amorphous GeO<sub>2</sub>–Al<sub>2</sub>O<sub>3</sub>–MgO (75 mol% GeO<sub>2</sub>, 13.6 mol% Al<sub>2</sub>O<sub>3</sub>, 11.4 mol% MgO) / ML-r²SCAN (remark: a learned potential made the glass) / energy of formation (E<sub>form</sub>): -2.39 eV per atom